Crystal; Space group; Case; Method; Remark; Result
Sr2AgZn4B3; P-4m2; -; ML-r²SCAN; -; bare plasma frequency ω_pl 4.1 eV
crystalline HfW/a-HfSiO4 gate stack; -; -; ML-r²SCAN; "a learned potential made the glass; this method failed a lab check"; effective work function (EWF) 4.0 eV
Pd6Rh5; P21/m; Pd and Rh on each other's sites, charge: 0; ML-r²SCAN; -; total energy change on exchanging the positions of two nearby atoms -0.2 eV
In(101) on CrB-type YSi(010); -; -; ML-r²SCAN+rVV10; this method failed a lab check; work of interfacial separation per unit area 1.6 J m-2
BN3Ti4; R-3m, #166; (01-15) surface plane; ML-r²SCAN; -; vacuum work function 3.3 eV
Pt8Sb2Zn; C2/m, #12; -; ML-r²SCAN; -; heat of formation -0.3 eV atom⁻¹
BGe3V5; P63/mcm, #193; (0001) surface plane; ML-r²SCAN; -; vacuum work function 3.8 eV
CaSn2O3; P1; Sn and Ca on each other's sites, charge: 0; ML-r²SCAN+rVV10; -; total energy change on exchanging the positions of two nearby atoms 1.0 eV